Properties predicted by machine learning for materials that may not exist (not calculations).

Q: What does ML-r2SCAN give for the point defect Va_Cu^{×} in monoclinic ZnCu8Pb3O8 (space group C2, No. 5) (at the Cu-rich extreme)?
A: The formation energy E_f is 0.76 eV.

Task: estimate the ML-r2SCAN result for the point defect Va_O^{×} in orthorhombic calcium scandate (space group Ama2, No. 40) (at the O-rich extreme).
Answer: formation energy E_f 6.75 eV

Q: What does ML-r2SCAN give for the point defect Va_Zn^{×} in monoclinic ZnPdY2 (space group P21/m, No. 11) (at the Zn-rich extreme)?
A: The formation energy E_f is 1.22 eV.

Task: estimate the ML-r²SCAN+rVV10 result for the point defect Va_O^{×} in tetragonal C4H2P2OCl4 (space group P-421m, No. 113) (at the O-rich extreme).
Answer: formation energy E_f 2.95 eV

Q: What does ML-r2SCAN give for the point defect Va_O^{×} in ordered inverse spinel zinc orthotitanate (at the O-rich extreme)?
A: The formation energy E_f is 4.74 eV.

Q: What does ML-r2SCAN give for the point defect Va_Ir^{×} in tetragonal Bi2CdIr2Sr (space group P-4m2, No. 115) (at the Ir-rich extreme)?
A: The formation energy E_f is -0.30 eV.

Q: What does ML-r2SCAN give for the point defect Va_Co^{×} in monoclinic Co2Ba5 (space group C2/c, No. 15) (at the Co-rich extreme)?
A: The formation energy E_f is -0.14 eV.

Q: What does ML-r²SCAN+rVV10 give for a neutral Se vacancy in CaHf4Se8 (space group R-3m) (Se-rich)?
A: The formation energy E_f is 4.16 eV.

Task: estimate the ML-r2SCAN result for a neutral Y vacancy in Y10Ga14Co14TeC (space group P4/mmm) (Y-rich).
Answer: formation energy E_f 2.97 eV

Task: estimate the ML-r2SCAN result for the point defect Va_Mg^{×} in orthorhombic MgSrGe3 (space group Cmcm, No. 63) (at the Mg-rich extreme).
Answer: formation energy E_f 0.85 eV

Task: estimate the ML-r²SCAN+rVV10 result for the point defect Va_Au^{×} in orthorhombic Au3PSe4 (space group Pmn21, No. 31) (at the Au-rich extreme).
Answer: formation energy E_f 0.20 eV

Task: estimate the ML-r²SCAN+rVV10 result for the point defect Va_Na^{×} in tetragonal Zn2Na4Cs2O5 (space group P42/mnm, No. 136) (at the Na-rich extreme).
Answer: formation energy E_f 2.77 eV

Q: What does ML-r2SCAN give for the point defect Va_O^{×} in monoclinic Hf7Zn16YO32 (space group C2/m, No. 12) (at the O-rich extreme)?
A: The formation energy E_f is 1.02 eV.

Q: What does ML-r2SCAN give for the point defect Va_Cs^{×} in tetragonal MgCsLa2O (space group P4/mmm, No. 123) (at the Cs-rich extreme)?
A: The formation energy E_f is 1.03 eV.

Q: What does ML-r²SCAN+rVV10 give for the point defect Va_Ag^{×} in orthorhombic TaAg3Te2Se2 (space group Cmm2, No. 35) (at the Ag-rich extreme)?
A: The formation energy E_f is 0.71 eV.

Q: What does ML-r²SCAN+rVV10 give for the point defect Va_Te^{×} in orthorhombic LaCaSrKTe4 (space group Imma, No. 74) (at the Te-rich extreme)?
A: The formation energy E_f is 4.42 eV.

Task: estimate the ML-r2SCAN result for the point defect Va_Co^{×} in trigonal ZnCo3Mn2 (space group P-3m1, No. 164) (at the Co-rich extreme).
Answer: formation energy E_f 1.37 eV

Q: What does ML-r2SCAN give for the point defect Va_Sc^{×} in hexagonal Cr6ScP4 (space group P-6m2, No. 187) (at the Sc-rich extreme)?
A: The formation energy E_f is 3.55 eV.

Task: estimate the ML-r²SCAN+U result for the point defect Va_O^{×} in orthorhombic CoZnSr2O4 (space group Pmc21, No. 26) (at the O-rich extreme).
Answer: formation energy E_f 4.64 eV

Task: estimate the ML-r²SCAN+rVV10 result for the point defect Va_Te^{×} in tetragonal MnCd4Te5 (space group I-4, No. 82) (at the Te-rich extreme).
Answer: formation energy E_f 2.93 eV

Q: What does ML-r2SCAN give for the point defect Va_C^{×} in orthorhombic NbScC (space group Pnma, No. 62) (at the C-rich extreme)?
A: The formation energy E_f is 2.84 eV.

Q: What does ML-r2SCAN give for the point defect Va_Al^{×} in tetragonal AlAuCu2Mg2Sc2 (space group P-4m2, No. 115) (at the Al-rich extreme)?
A: The formation energy E_f is 1.99 eV.

Task: estimate the ML-r2SCAN result for the point defect Va_O^{×} in tetragonal TaTiSr2O6 (space group I4/m, No. 87) (at the O-rich extreme).
Answer: formation energy E_f 6.72 eV

Q: What does ML-r²SCAN+rVV10 give for a neutral S vacancy in HgTl2S4 (space group I-4) (S-rich)?
A: The formation energy E_f is 1.03 eV.